Estimated by a model fitted to DFT

According to ML-estimated HSE06, Ca on In's site next to Fe on In's site in cubic In2O3 (remark: shallow levels aren't counted) has a thermodynamic 0/-1 level above the valence band of 1.12 eV.

At the ML-estimated HSE06 level, Ta_C–V_C pair carrying total charge +2 in SiC (P63mc) (4H) shows a long-range migration barrier of 5.4 eV.

According to ML-r2SCAN, Ga substituting Ag and migrating via a Ag vacancy in fcc Ag has a hopping barrier for long-range diffusion of 0.56 eV.

At the surrogate HSE06 level, the first-neighbour pair formed by C on the O sublattice and Mn substituting for Si in zircon-type HfSiO4 (remark: shallow levels aren't counted) shows a (0/-1) level measured from the valence band maximum of 3.81 eV.

According to surrogate HSE06, Al on Zn's site next to interstitial F in wurtzite ZnO (P63mc) (remark: shallow levels aren't counted) has a thermodynamic +1/0 level above the valence band of 0.07 eV.

At the ML-r2SCAN level, the +2 state of interstitially diffusing Cu in HfZrO4 (Pc) (ordered ferroelectric) shows an energy barrier for diffusion (excluding formation) of 1.58 eV.

At the surrogate HSE06 level, a Sb_La substitution next to a F_i interstitial in rhombohedral LaAlO3 (R-3c) (remark: shallow levels aren't counted) shows a +2/+1 thermodynamic level (from VBM) of 0.53 eV.

According to estimated HSE, vanadium at an interstitial site neighboring N on the O site in monoclinic Ga₂O₃ (remark: shallow levels aren't counted) has a (2+/+) defect level above the top of the valence band of 2.61 eV.